Estimates, from a fitted model

Columns: ML-estimated hardness H [GPa]; ML-estimated enthalpy of formation [eV per atom]; ML-estimated volume per atom [Å³]; ML-estimated characteristic Debye temperature [K]
ZnPt0.6Ir0.4TeO6 is 8.7 -1.17 11.2 392
Y4Ga2O9 is 9.0 -3.40 13.8 490
Sb7Cu0.01Pd19.99 is 3.48 -0.48 16.1 216
AlBCr2 is 9.4 -0.30 10.9 677
ScRh3B0.82C0.18 is 9.4 -0.73 13.4 399
NaSiTe is 2.00 -0.54 28 207
Ru2O3 is 16.2 -1.00 10.3 533
KP(LiO2)2 is 2.93 -2.66 11.9 498